Surrogate-model predictions for materials that may not exist (not first-principles results)

formula & space group & case & functional & remark & result \\
\hline
hexagonal CaCu$_{2}$Zr$_{3}$ & P6/mmm & - & ML-r2SCAN & - & predicted bandgap 0.00 eV \\
In0.1875Ga0.8125As/In0.5625Al0.4375As on InP(001) & - & - & ML-HSE06+SOC & this method failed a lab check & band offset VBM(In$_{0.1875}$Ga$_{0.8125}$As) − VBM(In$_{0.5625}$Al$_{0.4375}$As) 0.34 eV \\
orthorhombic Sb$_{2}$Te & Pmmn & - & ML-r2SCAN+rVV10 & - & bulk modulus 41.5 GPa \\
Au$_{2}$Bi on an AlGaN$_{2}$(0001) substrate & - & - & ML-r2SCAN & - & interfacial energy 1.07 J m-2 \\
BaRh2In10 & Cmcm & - & ML-r2SCAN & - & predicted bandgap 0.00 eV \\
AlAsO4 & P3121 & N on O's site & ML-HSE06 & further charges may be stable & ε(0/-1) − E$_{v}$ 3.66 eV \\
monoclinic Sb$_{2}$AsSe & Cm & - & ML-r2SCAN & - & bulk modulus 32.8 GPa \\
amorphous Si97Sr3 oxynitride with 20% N & - & - & ML-r2SCAN & a learned potential made the glass & formation energy -2.47 eV per atom \\
orthorhombic AgInSnS$_{4}$ & Imma & (011)-oriented surface & ML-r2SCAN+rVV10 & - & E$_{surf}$ 0.59 J m-2 \\
triclinic Ca$_{2}$MoN$_{3}$ & P$\bar{1}$ & - & ML-HSE06 & - & high-frequency relative permittivity 5.80 \\
TiSb on a ZnO(000$\bar{1}$) substrate & - & - & ML-r2SCAN & - & interfacial energy -2.40 J m-2 \\
crystalline NiW/a-Al$_{2}$O$_{3}$ stack & - & - & ML-r2SCAN & a learned potential made the glass & work of adhesion W$_{ad}$ for rigid separation 2.51 J m-2 \\
LaRh on amorphous SiO2 & - & - & ML-r2SCAN & a learned potential made the glass & work of adhesion W$_{ad}$ for rigid separation 1.85 J m-2 \\
monoclinic BaLu$_{2}$Hf$_{4}$S$_{12}$ & C2/m & - & ML-r2SCAN & - & shear modulus 20.7 GPa \\
orthorhombic CaTh$_{2}$Ni$_{2}$Sn$_{7}$ & Cmmm & (151)-oriented surface & ML-RPBE & - & energy of nitrogen adsorption with the revised Perdew–Burke–Ernzerhof (RPBE) functional -0.76 eV \\
orthorhombic Ta$_{2}$VC$_{2}$ & Cmmm & (061)-oriented surface & ML-r2SCAN & - & work function 4.03 eV \\
beta-GaBr$_{2}$ & - & - & ML-r2SCAN+rVV10 & - & predicted bandgap 3.39 eV \\
amorphous SiO2/HfO2 with an oxide layer of 75% Zn and 25% V & - & - & ML-r2SCAN & a learned potential made the glass; this method failed a lab check; the HfO2 is largely crystalline & threshold voltage shift ΔV$_{th}$ -0.233 V \\
cubic Mn & I$\bar{4}$3m & Sc in dilute solid solution & ML-r2SCAN & - & solution energy E$_{sol}$ (elemental solute reference) -0.26 eV \\
Si$_{0.875}$Ge$_{0.0625}$Sn$_{0.0625}$/Si$_{1-x}$Ge$_{x}$ (x = 0.65625), pseudomorphic on Si$_{0.5}$Ge$_{0.5}$(110) & - & - & ML-HSE06+SOC & this method failed a lab check & band offset VBM(Si$_{0.875}$Ge$_{0.0625}$Sn$_{0.0625}$) − VBM(Si$_{0.34375}$Ge$_{0.65625}$) -0.32 eV \\
triclinic Hg$_{8}$Mg$_{3}$TiTe$_{12}$ & P1 & (11$\bar{1}$)-oriented surface & ML-r2SCAN+rVV10 & - & E$_{surf}$ 0.33 J m-2 \\
amorphous SiO$_{2}$-GeO$_{2}$-Ta$_{2}$O$_{5}$ (molar ratio 59.6:28.1:12.4) & - & - & ML-r2SCAN+rVV10 & a learned potential made the glass & Young modulus 63 GPa \\
Zr(0001) on TiO$_{2}$(100) (rutile type) & - & - & ML-r2SCAN+rVV10 & this method failed a lab check & interfacial cleavage energy 2.82 J m-2 \\
trigonal Sr$_{3}$Ga$_{3}$SbSi$_{2}$O$_{14}$ & P321 & (0001)-oriented surface & ML-r2SCAN & - & VBM depth below vacuum 5.43 eV \\